Machine-learning estimates, not calculations

Crystal & Symmetry & Case & Functional & Remark & Result \\
\hline
c-silicon & - & Pd_Si–C_Si center & ML-estimated DFT-HSE06 & - & binding energy Eb for EF = Ev + Eg/2 (isolated defects minus complex) 0.62 eV \\
α-gallium(III) nitride & - & V_Ga–Mo_Ga center & ML-DFT-HSE06 & - & binding energy Eb for p-type limit, EF = Ev (isolated defects minus complex) 0.05 eV \\
α-stannous oxide & P4/nmm, tetragonal & Y_Sn–N_O center & ML-estimated DFT-HSE06 & - & binding energy Eb for p-type limit, EF = Ev (isolated defects minus complex) 0.33 eV \\
monoclinic hafnia & - & Mnᵢ–V_Hf center & ML-DFT-HSE06 & - & binding energy Eb for V_Hf⁴⁻ + Mnᵢ⁺ → (V_Hf–Mnᵢ)³⁻ (isolated defects minus complex) 3.42 eV \\
4H-silicon carbide & - & In_C–Cl_Si center & ML-DFT-HSE06 & shallow levels aren't counted & (-/2-) level relative to the valence band maximum 3.02 eV \\
Sc2O3 & Ia-3 & Sb migration by the interstitial mechanism, bixbyite, charge +3 & ML-estimated DFT-HSE06 & - & migration barrier 1.86 eV \\
hafnon (hafnium orthosilicate) & - & Cᵢ–Sb_Hf center & estimated DFT-HSE06 & - & binding energy Eb for p-type limit, EF = Ev (isolated defects minus complex) -2.04 eV \\
cubic diamond (carbon) & - & Liᵢ–S_C center & surrogate DFT-HSE06 & shallow levels aren't counted & (0/-) level relative to the valence band maximum 4.69 eV \\
YOF & R-3m & Br migration by the interstitial mechanism, rhombohedral, charge -1 & ML-DFT-HSE06 & - & migration barrier 1.25 eV \\
HZO & Pc, monoclinic & W_Hf–Sr_Hf center, modeled as an ordered alloy & ML-estimated DFT-HSE06 & shallow levels aren't counted & (2+/0) level relative to the valence band maximum 0.9 eV \\
α-quartz germania & P3₁21, trigonal & diffusion of oxygen-site tellurium via oxygen vacancies, q=+2 & ML-estimated DFT-HSE06 & - & migration barrier 3.18 eV \\
theta-aluminum oxide & - & Fᵢ–Li_Al center & ML-predicted DFT-HSE06 & - & binding energy Eb for Li_Al²⁻ + Fᵢ⁻ → (Li_Al–Fᵢ)³⁻ (isolated defects minus complex) -0.73 eV \\